1. Zr4NiPd [I422], (332) surface: ML-r2SCAN meta-GGA workfunction 3.83 eV